1. glassy As0.36Ge0.35Te0.17Se0.12: ML-r²SCAN with HSE06's shift (remark: a learned potential made the glass; this method failed a lab check) predicted Tauc gap 0.57 eV
2. glassy Se0.38Te0.28Ge0.21Ga0.13: ML-r²SCAN with HSE06's shift (remark: a learned potential made the glass; this method failed a lab check) predicted Tauc gap 0.93 eV
3. glassy Se0.65In0.21Sb0.14: ML-r²SCAN with HSE06's shift (remark: a learned potential made the glass; this method failed a lab check) predicted Tauc gap 1.39 eV
4. glassy La0.45Al0.27Nb0.2Si0.08O1.74: ML-r²SCAN with HSE06's shift (remark: a learned potential made the glass; this method failed a lab check) predicted Tauc gap 4.83 eV
5. melt-quenched amorphous Zr0.71Ta0.29: ML-r²SCAN with HSE06's shift (remark: a learned potential made the glass; this method failed a lab check) predicted Tauc gap 2.61 eV
6. amorphous La39Sb10S31Se20: ML-r²SCAN with HSE06's shift (remark: a learned potential made the glass; this method failed a lab check) predicted Tauc gap 2.02 eV
7. amorphous Sb25Bi18Ga43Te14: ML-r²SCAN with HSE06's shift (remark: a learned potential made the glass; this method failed a lab check) predicted Tauc gap 0.39 eV
8. glassy aluminum silicon oxynitride (Al0.61Si0.39O1.385N0.207): ML-r²SCAN with HSE06's shift (remark: a learned potential made the glass; this method failed a lab check) predicted Tauc gap 5.67 eV
9. glassy silicon gallium oxynitride (Si0.67Ga0.33O1.357N0.318): ML-r²SCAN with HSE06's shift (remark: a learned potential made the glass; this method failed a lab check) predicted Tauc gap 4.67 eV
10. glassy S0.45Lu0.33Te0.22: ML-r²SCAN with HSE06's shift (remark: a learned potential made the glass; this method failed a lab check) predicted Tauc gap 1.97 eV
11. amorphous Hf40Ni24La19Zr17 oxide: ML-r²SCAN with HSE06's shift (remark: a learned potential made the glass; this method failed a lab check) predicted Tauc gap 4.87 eV
12. glassy Hf0.6Ta0.4O2.2: ML-r²SCAN with HSE06's shift (remark: a learned potential made the glass; this method failed a lab check) predicted Tauc gap 4.88 eV
13. glassy Sn0.55Ga0.23Si0.22O1.89: ML-r²SCAN with HSE06's shift (remark: a learned potential made the glass; this method failed a lab check) predicted Tauc gap 2.89 eV
14. glassy Se0.63Sn0.37: ML-r²SCAN with HSE06's shift (remark: a learned potential made the glass; this method failed a lab check) predicted Tauc gap 0.92 eV
15. glassy Se0.49As0.31Te0.2: ML-r²SCAN with HSE06's shift (remark: a learned potential made the glass; this method failed a lab check) predicted Tauc gap 1.15 eV
16. glassy Si0.61Al0.15B0.16Ti0.08O1.85: ML-r²SCAN with HSE06's shift (remark: a learned potential made the glass; this method failed a lab check) predicted Tauc gap 4.80 eV